Ba2Pd11Au2 [#166] by ML-r2SCAN → imaginary part of the interband dielectric function at 5 eV 5.56